Approximate values: calculated results with some random noise added.

Estimated E_bind for neutral pair from neutral constituents (> 0 is attractive) for Si at the Ge position adjacent to Si at the Ge position (Si_Ge–Si_Ge) in alpha-quartz GeO₂ (approximate HSE06): about 0.4 eV.
The approximate HSE06 number for the E_bind for neutral pair from neutral constituents (> 0 is attractive) of substitutional Bi adjacent to substitutional N (Bi_Ge–N_Ge) in diamond-cubic Ge is 1.72 eV.
We report the approximate HSE06 E_bind for neutral pair from neutral constituents (> 0 is attractive) for In at the Sn position adjacent to In at the Sn position (In_Sn–In_Sn) in rutile SnO₂ (P4₂/mnm) as 0.15 eV.
The table lists the approximate HSE06 E_bind for neutral pair from neutral constituents (> 0 is attractive) for Mg at the In position adjacent to an interstitial F atom (Mg_In–Fᵢ) in bixbyite In₂O₃ (remark: Mg_In–F_i(0) can rearrange into a lower defect; Mg_In–F_i can rearrange into a lower defect; F_i can rearrange into a lower defect) as 0.72 eV.
Evaluating the E_bind for neutral pair from neutral constituents (> 0 is attractive) for N on Ge's site next to N on Ge's site in diamond-cubic Ge (Fd-3m) with approximate HSE06 gives about 2.1 eV.
As for P on Si's site next to Ti on Hf's site in HfSiO4 (I41/amd), the E_bind for neutral pair from neutral constituents (> 0 is attractive) with approximate HSE06 comes out at 3.41 eV.
Within approximate HSE06, the E_bind for neutral pair from neutral constituents (> 0 is attractive) for an interstitial H atom adjacent to an interstitial O atom (Hᵢ–Oᵢ) in β-Si₃N₄ comes to about 3.0 eV.
Entry for Zr at the Al position adjacent to Zr at the Al position (Zr_Al–Zr_Al) in alpha-Al₂O₃: approximate HSE06 E_bind for neutral pair from neutral constituents (> 0 is attractive) = 1.21 eV.
Modelling F at the O position adjacent to Ga at the Hf position (F_O–Ga_Hf) in HfZrO₄ (Pc, an ordered alloy) with approximate HSE06, one finds that the E_bind for neutral pair from neutral constituents (> 0 is attractive) is about 5.20 eV.
With the approximate HSE06 functional, the E_bind for neutral pair from neutral constituents (> 0 is attractive) for B on Be's site next to a vacancy of O in wurtzite BeO (P63mc) (remark: B_Be–v_O can rearrange into a lower defect) works out to 0.9 eV.
The short answer is that the approximate HSE06 E_bind for neutral pair from neutral constituents (> 0 is attractive) for P at the C position adjacent to Sc at the Si position (P_C–Sc_Si) in 4H-SiC is about 3.07 eV.
The entry for Be at the Ga position adjacent to Li at the Ga position (Be_Ga–Li_Ga) in beta-Ga₂O₃ (C2/m) records the approximate HSE06 E_bind for neutral pair from neutral constituents (> 0 is attractive) as about 0.7 eV.
When Sn at the Ga position adjacent to Sn at the Ga position (Sn_Ga–Sn_Ga) in wurtzite GaN (P6₃mc) is treated with approximate HSE06, the E_bind for neutral pair from neutral constituents (> 0 is attractive) is about -0.45 eV.
[approximate HSE06] The E_bind for neutral pair from neutral constituents (> 0 is attractive) for substitutional C adjacent to an interstitial O atom (C_Ge–Oᵢ) in diamond-cubic Ge (Fd3̄m) is about 0.35 eV.
System: an interstitial H atom adjacent to an interstitial H atom (Hᵢ–Hᵢ) in Si₂N₂O (Cmc2₁); functional: approximate HSE06; E_bind for neutral pair from neutral constituents (> 0 is attractive): about 4.2 eV.
For In at the Hf position adjacent to an interstitial Li atom (In_Hf–Liᵢ) in monoclinic HfO₂ (P2₁/c), we find the approximate HSE06 E_bind for neutral pair from neutral constituents (> 0 is attractive) to be about 5.38 eV.
